Properties predicted by machine learning for known or invented materials (not simulated directly)

| Compound | Symmetry | Case | Theory | Remark | Result |
|---|---|---|---|---|---|
| Cs2NaTmAs2 | No. 72 | - | ML-DFT-HSE06 | 4f levels left out | estimated E_gap 1.9 eV |
| ZrCu2Zn20 | No. 227 | (111) facet | ML-DFT-r2SCAN | - | workfunction 4.4 eV |
| silicon carbide (110) (F-43m)/double perovskite tricalcium tungstate (10-1) heterostructure | - | - | ML-r2SCAN+rVV10 with HSE06 band edges | - | valence band offset (SiC relative to Ca3WO6) 2.6 eV |
| Ca4AlFeSb2O12 | No. 146 | - | ML-r2SCAN+U | - | electron effective mass m* 9 m₀ |
| periclase (MgO) | - | Se dopant on an O site (Se_{O}) | ML-DFT-HSE06 | further charges may be stable | E(+/0) - E_VBM 1.1 eV |
| amorphous Ga23.7Si17.1O37.9N21.3 | - | - | ML-DFT-r2SCAN | a learned potential made the glass | formation energy per atom (ΔEf) -1.9 eV per atom |
| Ba2SrWN4 | No. 70 | V_{Sr} migration, ion charge: 2, path: the easiest | ML-r2SCAN on a learned potential's paths | - | migration barrier Em 2.2 eV |
| ZrV2CrMoN4 | Cmc21 | - | ML-DFT-r2SCAN | - | shear modulus 166 GPa |
| Sn2GeO4 | No. 7 | (010) facet, from the bulk band edges | ML-DFT-r2SCAN | - | VBM depth below vacuum 5.3 eV |
| hafnium in copper at 400 K | - | - | ML-DFT-r2SCAN | - | grain boundary segregation free energy -0.9 eV |
| K2Cu3OsO7 | No. 139 | - | ML-r2SCAN+U | - | effective hole mass 3 m₀ |
| BL VSF3 | - | - | ML-r2SCAN+rVV10 | this method failed a lab check | separation energy per unit area 0.24 J/m2 |